Within ML-r2SCAN, Ca₂CuIn (No. 59) is found to have a plasmonic quality −ε1/ε2 at 633 nm of 0.88.
Ba₇Mg₆₀Cu₈As (No. 146) was studied in ML-r2SCAN, where its plasmonic quality −ε1/ε2 at 633 nm equals 1.23.
Within ML-r2SCAN, Fe₃Co₂Al₃ (No. 166) is found to have a plasmonic quality −ε1/ε2 at 633 nm of 0.07.
Within ML-r2SCAN, Ba28Cu7SiAu4 (I4/m) is found to have a plasmonic quality −ε1/ε2 at 633 nm of 0.60.
Within ML-r2SCAN, Zn6Co5Pd3Pt18 (Immm) is found to have a plasmonic quality −ε1/ε2 at 633 nm of 0.43.
Within ML-r2SCAN, Zr₃MoC₄ (No. 221) is found to have a plasmonic quality −ε1/ε2 at 633 nm of 0.03.
Y₆AlNi (No. 123) was studied in ML-r2SCAN, where its plasmonic quality −ε1/ε2 at 633 nm equals 0.15.
MnAl₂ (No. 165) was studied in ML-r2SCAN, where its plasmonic quality −ε1/ε2 at 633 nm equals 0.04.
SrGaAgZn2 (Imm2) was studied in ML-r2SCAN, where its plasmonic quality −ε1/ε2 at 633 nm equals 0.67.
Ca₁₁Mg₂RuAu₂ (No. 123) was studied in ML-r2SCAN, where its plasmonic quality −ε1/ε2 at 633 nm equals 1.17.
Mg₄Pd₃Au₂ (No. 12) was studied in ML-r2SCAN, where its plasmonic quality −ε1/ε2 at 633 nm equals 1.38.
Within ML-r2SCAN, Ni₈SbGa₂ (No. 12) is found to have a plasmonic quality −ε1/ε2 at 633 nm of 0.42.